Task: estimate the ML-r²SCAN+U result for gadolinium cobalt zirconium oxide (Gd4Co5ZrO15) in P1, #1.
Answer: distance to the next valence band of its spin 0.06 eV